Predictions of a model fitted to DFT.

We ran ML-r²SCAN on Sc5Co4Ag (space group P4/mmm) and found that its colour CIELAB (L*) is 72.8.
We ran ML-r²SCAN on Pd2CuHg2 (space group I4/mmm) and found that its colour CIELAB (L*) is 79.4.
We ran ML-r²SCAN on Hf2W3Sn (space group Cm) and found that its colour CIELAB (L*) is 77.8.
When Zr2Pd2Si (space group P4/mbm) is calculated with ML-r²SCAN, the colour CIELAB (L*) is 79.5.
We ran ML-r²SCAN on CaCu5In (space group R-3m) and found that its colour CIELAB (L*) is 85.6.
When Rh5Si2Te2 (space group Cmce) is calculated with ML-r²SCAN, the colour CIELAB (L*) is 77.2.
When YIrCu (space group Imma) is calculated with ML-r²SCAN, the colour CIELAB (L*) is 80.4.
We ran ML-r²SCAN on Mg4ZnGa8Sn6Pt (space group P-4m2) and found that its colour CIELAB (L*) is 88.2.
We ran ML-r²SCAN on LaRh3SnZn (space group Cmcm) and found that its colour CIELAB (L*) is 78.8.
We ran ML-r²SCAN on Ti15Mn2Co12GeIr6 (space group I-4) and found that its colour CIELAB (L*) is 78.9.
When Th2ZrAs (space group Cmcm) is calculated with ML-r²SCAN, the colour CIELAB (L*) is 81.3.
We ran ML-r²SCAN on SrCu2Ge (space group Cm) and found that its colour CIELAB (L*) is 77.6.
We ran ML-r²SCAN on Ba2Mg3Pd2 (space group C2/m) and found that its colour CIELAB (L*) is 80.1.
We ran ML-r²SCAN on Sc7Co2Se2 (space group Imm2) and found that its colour CIELAB (L*) is 72.5.
When Sc3AuGa2 (space group P4/mmm) is calculated with ML-r²SCAN, the colour CIELAB (L*) is 79.0.
We ran ML-r²SCAN on VZrAl (space group P63/mmc) and found that its colour CIELAB (L*) is 78.8.